Estimates for ideal, clean interfaces

{"compound": "chalcopyrite-type CuPN2 (101) deposited on orthorhombic GaO2H (100)", "method": "ML-r²SCAN+rVV10", "work per unit area to separate the interface into two free surfaces [J/m^2]": 0.72}
{"compound": "orthorhombic BaPd (010) deposited on A15 Cr3Si (100)", "method": "ML-r²SCAN+rVV10", "work per unit area to separate the interface into two free surfaces [J/m^2]": 2.06}
{"compound": "P-6m2 WC(10-10) on I41/amd Mo2N(101)", "method": "ML-r²SCAN+rVV10", "work per unit area to separate the interface into two free surfaces [J/m^2]": 5.26}
{"compound": "P63/mmc Tm(0001) on Cmcm V2B3(111)", "method": "ML-r²SCAN+rVV10", "work per unit area to separate the interface into two free surfaces [J/m^2]": 3.89}
{"compound": "hexagonal SrPd5 (10-10) deposited on hexagonal LaZn5 (11-21)", "method": "ML-r²SCAN+rVV10", "work per unit area to separate the interface into two free surfaces [J/m^2]": 3.79}
{"compound": "cubic LiBr (100) deposited on triclinic CaGe2O5 (100)", "method": "ML-r²SCAN+rVV10", "work per unit area to separate the interface into two free surfaces [J/m^2]": 0.52}
{"compound": "P-3m1 Ni2In3(0001) on Cmc21 K2Se3(110)", "method": "ML-r²SCAN+rVV10", "remark": "this method failed a lab check: work of separation", "work per unit area to separate the interface into two free surfaces [J/m^2]": 1.26}
{"compound": "P4/mmm NbRu(110) on P4/mmm CoPt(001)", "method": "ML-r²SCAN+rVV10", "work per unit area to separate the interface into two free surfaces [J/m^2]": 5.55}
{"compound": "TaN (11-20) (P-62m) deposited on monoclinic NbSb2 (20-1)", "method": "ML-r²SCAN+rVV10", "work per unit area to separate the interface into two free surfaces [J/m^2]": 0.87}
{"compound": "P4/mmm FePt(101) on Pnma Sb2Se3(100)", "method": "ML-r²SCAN+rVV10", "remark": "this method failed a lab check: work of separation", "work per unit area to separate the interface into two free surfaces [J/m^2]": 1.69}
{"compound": "orthorhombic BaPd (010) deposited on orthorhombic Te2SO7 (010)", "method": "ML-r²SCAN+rVV10", "remark": "this method failed a lab check: work of separation", "work per unit area to separate the interface into two free surfaces [J/m^2]": 0.87}
{"compound": "cubic CdF2 (111) deposited on trigonal Ag2BaS2 (0001)", "method": "ML-r²SCAN+rVV10", "work per unit area to separate the interface into two free surfaces [J/m^2]": 0.48}
{"compound": "cubic ZrRh3 (110) deposited on tetragonal Rb2HgO2 (001)", "method": "ML-r²SCAN+rVV10", "remark": "this method failed a lab check: work of separation", "work per unit area to separate the interface into two free surfaces [J/m^2]": 0.41}
{"compound": "trigonal HfTe2 (0001) deposited on rhombohedral RbTmO2 (0001)", "method": "ML-r²SCAN+rVV10", "remark": "this method failed a lab check: work of separation", "work per unit area to separate the interface into two free surfaces [J/m^2]": 0.36}
{"compound": "I4/mmm Pt2Si(100) on Fddd TiSi2(001)", "method": "ML-r²SCAN+rVV10", "work per unit area to separate the interface into two free surfaces [J/m^2]": 3.39}
{"compound": "P63/mmc Dy(10-10) on I4/mcm RbN3(112)", "method": "ML-r²SCAN+rVV10", "remark": "this method failed a lab check: work of separation", "work per unit area to separate the interface into two free surfaces [J/m^2]": 1.34}
{"compound": "tetragonal MoSi2 (001) deposited on rhombohedral Ba2PCl (10-14)", "method": "ML-r²SCAN+rVV10", "remark": "this method failed a lab check: work of separation", "work per unit area to separate the interface into two free surfaces [J/m^2]": 1.23}
{"compound": "rhombohedral Bi3Se4 (0001) deposited on trigonal Ti3O (0001)", "method": "ML-r²SCAN+rVV10", "work per unit area to separate the interface into two free surfaces [J/m^2]": 3.26}
{"compound": "bcc W (110) deposited on NiAs-type RhTe (10-11)", "method": "ML-r²SCAN+rVV10", "work per unit area to separate the interface into two free surfaces [J/m^2]": 3.76}
{"compound": "cubic GeTe (111) deposited on monoclinic AlNbO4 (001)", "method": "ML-r²SCAN+rVV10", "work per unit area to separate the interface into two free surfaces [J/m^2]": 0.34}
{"compound": "bcc W (110) deposited on orthorhombic Pb3O4 (110)", "method": "ML-r²SCAN+rVV10", "remark": "this method failed a lab check: work of separation", "work per unit area to separate the interface into two free surfaces [J/m^2]": 2.4}
{"compound": "Cu3Au (111)/V-terminated V3Si (001) (A15 structure) stack", "method": "ML-r²SCAN+rVV10", "remark": "this method has passed no lab check, and failed one on pairs that react", "reversible work per unit area to separate the interface into two free surfaces [J/m^2]": 3.73}
{"compound": "Pm-3m ZrIr3(100) on P63/mmc NbSe2(0001)", "method": "ML-r²SCAN+rVV10", "work per unit area to separate the interface into two free surfaces [J/m^2]": 2.48}
{"compound": "orthorhombic FeAl3Si2 (100) deposited on cubic TiC (100)", "method": "ML-r²SCAN+rVV10", "work per unit area to separate the interface into two free surfaces [J/m^2]": 2.18}